These calculated values have been blurred a little, so none is exact.

The approximate DFT (r2SCAN) strongest segregation energy for Al solute in hcp Co at 800 K is -0.59 eV.
Property: binding energy of the complex (positive = bound) for neutral defects; system: F on O's site next to a vacancy of O in cubic Sc2O3 (Ia-3); approximate hybrid DFT (HSE06) value: -0.18 eV.
The value we adopt for the approximate hybrid DFT (HSE06) (0/−1) acceptor level above the valence band of As on C's site next to interstitial C in C (Fd-3m) is about 4.60 eV.
Method: approximate r2SCAN (Ansatz, relaxing); property: segregation energy per point defect; structure: a (20-21) grain boundary in Ru with O in hole 1 and C in hole 3 and F for its roomy atom; value: about -1.49 eV.
